Machine-learning estimates, not calculations

β-Ga2O3 in C2/m, Mo on Ga's site next to Sc on Ga's site | surrogate HSE06 (remark: shallow levels aren't counted) | (0/+1) level relative to the valence band maximum 3.13 eV
4H-silicon carbide in P6$_{3}$mc, complex of Cl on the C site and F on the C site (ClC–FC) | ML-HSE06 (remark: shallow levels aren't counted) | (+2/+3) level relative to the valence band maximum 1.5 eV
IGZO (InGaZnO$_{4}$) in P2/m, complex of Be on the Zn site and Si on the O site (BeZn–SiO), ordered alloy phase | ML-HSE06 (remark: shallow levels aren't counted) | (+4/+6) level relative to the valence band maximum 1.11 eV
zinc oxide (ZnO), complex of Cu on the Zn site and a Zn antisite on the O site (CuZn–ZnO) | ML-predicted HSE06 (remark: shallow levels aren't counted) | (0/+1) level relative to the valence band maximum 2.15 eV
ferroelectric orthorhombic hafnia, complex of Be at an interstitial site and Be at an interstitial site (Be$_\text{i}$–Be$_\text{i}$) | ML-predicted HSE06 (remark: shallow levels aren't counted) | (-2/0) level relative to the valence band maximum 5.35 eV
gallium arsenide (GaAs), complex of a Ga antisite on the As site and Sc on the Ga site (GaAs–ScGa) | ML-predicted HSE06 (remark: shallow levels aren't counted) | (-1/0) level relative to the valence band maximum 0.58 eV
diamond cubic Si in Fd-3m, Se on Si's site next to interstitial Cu | ML-predicted HSE06 (remark: shallow levels aren't counted) | (0/+1) level relative to the valence band maximum 0.89 eV
α-quartz SiO2 in P3221, N on O's site next to interstitial O | surrogate HSE06 (remark: shallow levels aren't counted) | (-3/-1) level relative to the valence band maximum 6.1 eV